Surrogate-model predictions for real and hypothetical materials:

1. amorphous Hf0.7Si0.3O2 on Si3Ge: ML-r²SCAN with hybrid band edges (remark: a learned potential made the glass; this method failed a lab check) CBM of Hf0.7Si0.3O2 relative to Si3Ge 2.11 eV
2. gallium antimonide with an amorphous Ge0.9Zn0.1O1.9 overlayer: ML-r²SCAN with hybrid band edges (remark: a learned potential made the glass; this method failed a lab check) CBM of Ge0.9Zn0.1O1.9 relative to GaSb 0.87 eV
3. amorphous Pr0.6Zn0.4O0.79N0.34 on Si: ML-r²SCAN with hybrid band edges (remark: a learned potential made the glass; this method failed a lab check; 4f levels left out) CBM of Pr0.6Zn0.4O0.79N0.34 relative to Si 0.62 eV
4. gallium nitride with an amorphous Ti0.9Pr0.1O1.95 overlayer: ML-r²SCAN with hybrid band edges (remark: a learned potential made the glass; this method failed a lab check; 4f levels left out) CBM of Ti0.9Pr0.1O1.95 relative to GaN 0.69 eV
5. silicon with an amorphous Ga0.7Al0.3O1.5 overlayer: ML-r²SCAN with hybrid band edges (remark: a learned potential made the glass; this method failed a lab check) CBM of Ga0.7Al0.3O1.5 relative to Si -0.15 eV
6. 4H-SiC with an amorphous Al0.5Ta0.5O1.45N0.36 overlayer: ML-r²SCAN with hybrid band edges (remark: a learned potential made the glass; this method failed a lab check) CBM of Al0.5Ta0.5O1.45N0.36 relative to 4H-SiC 0.10 eV
7. InGaAs2 with an amorphous Si0.8Ta0.2O1.53N0.38 overlayer: ML-r²SCAN with hybrid band edges (remark: a learned potential made the glass; this method failed a lab check) CBM of Si0.8Ta0.2O1.53N0.38 relative to InGaAs2 3.09 eV
8. indium arsenide with an amorphous Ta0.7Y0.3O2.2 overlayer: ML-r²SCAN with hybrid band edges (remark: a learned potential made the glass; this method failed a lab check) CBM of Ta0.7Y0.3O2.2 relative to InAs 2.89 eV
9. silicon with an amorphous Ti0.7Al0.3O1.85 overlayer: ML-r²SCAN with hybrid band edges (remark: a learned potential made the glass; this method failed a lab check) CBM of Ti0.7Al0.3O1.85 relative to Si 0.25 eV
10. SiGe with an amorphous Al0.7P0.3O1.8 overlayer: ML-r²SCAN with hybrid band edges (remark: a learned potential made the glass; this method failed a lab check) CBM of Al0.7P0.3O1.8 relative to SiGe 2.98 eV
11. amorphous Ti0.9Sn0.1O2 on SiGe: ML-r²SCAN with hybrid band edges (remark: a learned potential made the glass; this method failed a lab check) CBM of Ti0.9Sn0.1O2 relative to SiGe 0.47 eV
12. amorphous Y0.9Sr0.1O1.45 on 4H-SiC: ML-r²SCAN with hybrid band edges (remark: a learned potential made the glass; this method failed a lab check) CBM of Y0.9Sr0.1O1.45 relative to 4H-SiC -0.22 eV